At the ML-evGW0 level, Hf7O16Os [P-1, No. 2] shows an estimated band gap of 2.44 eV.

At the ML-r2SCAN+rVV10 level, amorphous Ga20S80 (remark: a learned potential made the glass) shows a formation energy of -0.23 eV/atom.